Read every value below as a machine-learned estimate of what the stated method would give, not as a calculation or measurement. Some random noise has been added.

Entry for a pair made of Ni in an interstitial position and substitutional Nb on the Ge site in zinc-blende SiGe (#216, ordered alloy structure): ML-predicted HSE pair binding energy (isolated defects minus complex) for neutral pair from neutral constituents = about 2.43 eV.
The table lists the ML-predicted r2SCAN+rVV10 relaxed separation energy per unit area for the interface between TiN(001) and VB(101) containing 1.0e15 atoms/cm² of N (remark: this method has passed no lab check, and failed one on pairs that react) as about 2.06 J/m².
The value we adopt for the ML-predicted HSE interstitial-to-cluster binding energy of the ZnV cluster in silicon with Zr at an interstitial site attached (remark: all defects neutral) is about 3.2 eV.
Within the ML-predicted r²SCAN approximation, the dopant segregation energy (positive if the dopant prefers the semiconductor interior to every interface site) for a single Al interstitial at the buried interface of Mo3Ge-covered Si(110) (remark: an idealized interface) takes the value about -2.7 eV.
We report the ML-predicted HSE neutral-interstitial binding energy for Ge containing the Hf interstitial attached to a dopant-vacancy complex of composition In2V as about 2.3 eV.
Within the ML-predicted r2SCAN+rVV10 approximation, the relaxed adhesion energy (work per area to split the interface, minimized over which surface keeps the impurity) for Au(001) on Hf-ended SrHfO3(101) with 13.6 B atoms per square nanometre between them (remark: this method failed a lab check: a work of adhesion's change between two substrates) takes the value 1.7 J/m².
In the case of Al3Sc(111)/ZrC(001) with F at a dose of 1.4e15 cm^-2 between film and substrate (remark: not checked against measurements), the interfacial work of separation from ML-predicted r²SCAN is 1.1 J/m².
For a Zr–Ti defect pair (Zr_{Si}–Ti_{Si}) in diamond cubic Si (Fd-3m), we find the ML-predicted HSE Eb (neutral pair from neutral constituents, positive means attraction) to be 2.47 eV.
What does ML-predicted HSE give for the pairing energy for neutral pair from neutral constituents (positive if bound) of the Nb_Si–Li_i complex in zinc-blende Si0.5Ge0.5 (an ordered alloy)? 0.63 eV.
As for beryllium on the lanthanum site neighboring antimony on the aluminum site (Be_La–Sb_Al) in rhombohedral lanthanum aluminate, the binding energy of the complex for neutral defects (energy released on pairing) with ML-predicted HSE comes out at 4.0 eV.
The ML-predicted r²SCAN data give the best-site segregation energy (interface minus semiconductor interior) for the Sb (arsenic type)/Si(001) interface with a substitutional B atom (remark: an idealized interface) as about -0.07 eV.
Question: For a single Ge atom replacing Si at the plane of contact between Pt3In (relaxed from COD 9009698) and Si(110) (remark: an idealized interface), what is the dopant segregation energy in ML-predicted r²SCAN? Answer: about 0.06 eV.
Q: What is the ML-predicted r²SCAN segregation energy (final minus initial energy as the dopant leaves the semiconductor interior for the best interface site) for interstitial Al in the interfacial region of NiSb (NiAs type)/Si(001) (remark: an idealized interface)? A: about -3.0 eV.
